Approximate values: calculated results with some random noise added.

We consider HfNBr on MoS2, for which the approximate r2SCAN+rVV10 with HSE06 band edges conduction band offset E_c(HfNBr) − E_c(MoS2) is 0.43 eV.
This section concerns a Σ3(111) grain boundary in W, second form, with its tight atom taken out, whose average segregation energy per defect in approximate r2SCAN (Ansatz, on a learned potential's structure, coarse mesh) is about -4.6 eV.
In the case of a nearest-neighbor In_Si–Au_Si pair in Si, the acceptor ionization energy (0/-1) from approximate DFT-r2SCAN is -0.14 eV.
This section concerns diffusion of titanium-site tungsten via titanium vacancies in orthorhombic TiSi2 (Fddd, C54) (remark: In r2SCAN the search met a form with two or more host atoms on other elements' sites, 1.3 eV under the path's top), whose migration barrier in all three dimensions in approximate DFT-r2SCAN is about 5.52 eV.
Our approximate DFT-HSE06 estimate of the (0/-2) level relative to the valence band maximum for a nearest-neighbor H_i–F_O pair in monoclinic HfZrO4 (Pc, chemically ordered alloy) is about 4.67 eV.
The table lists the approximate DFT-HSE06 dopant segregation energy (interface minus Ge bulk) for Bi in place of Ge at the interface of GaAs on Ge(110) (1.46×10¹⁴ per cm²) as about -0.01 eV.
Q: What is the approximate r2SCAN+rVV10 with HSE06 band edges valence band offset E_v(CdSe) − E_v(BaMg2As2) for P63mc CdSe(10-10) on P-3m1 BaMg2As2(10-11)? A: 0.0 eV.
In the approximate DFT-HSE06 description of a nearest-neighbor H_i–V_La pair in rhombohedral LaAlO3 (remark: the host may rearrange around v_La–H_i(0)), the metastable (0/-1) level's depth below the conduction band minimum is 4.97 eV.
In approximate DFT-HSE06, the metastable (+5/+4) level's depth below the conduction band minimum associated with Hf on In's site next to N on O's site in bixbyite In2O3 (Ia-3) (remark: Hf_In–N_O(+5) has rearranged away from the named sites; Hf_In–N_O(+5) may not be converged) is about 1.40 eV.
The (0/-2) level relative to the valence band maximum obtained with approximate PBE0 for a nearest-neighbor Mg_Hf–Ca_Hf pair in monoclinic HfO2 (remark: the host may rearrange around Ca_Hf–Mg_Hf(0); the host may rearrange around Ca_Hf–Mg_Hf(-2)) is about 1.73 eV.
For a system consisting of SiO2 with a Ni3Zn metal gate (remark: a learned potential made the glass), the approximate DFT-r2SCAN unrelaxed W_ad is 0.36 J m-2.
If approximate DFT-r2SCAN is used for C on O's site next to Sr on Hf's site in HfO2 (Pca21), the resulting minimum energy found with respect to the nearest pair for charge -4 and defect–defect distance 4.0 Å is -0.96 eV.
Estimated interface segregation energy with respect to a bulk-like site in Al0.5Ga0.5As for the P-on-As substitutional defect at the interface of Al0.5Ga0.5As on (001)-oriented GaAs (1.56×10¹⁴/cm²) (approximate DFT-r2SCAN): -0.01 eV.
For Sr on Hf's site next to W on Hf's site in HfZrO4 (Pc, an ordered alloy) (remark: some electrons of Sr_Hf–W_Hf(-5) may be the host's own; Sr_Hf–W_Hf(-5) may not be converged), we find the approximate DFT-HSE06 (-3/-5) level relative to the valence band maximum to be about 5.38 eV.
Using approximate DFT-r2SCAN, we find that the average segregation energy per defect for the Mo Σ5(310) GB with interstitial O (site 1) in a 2× supercell is about -2.37 eV.
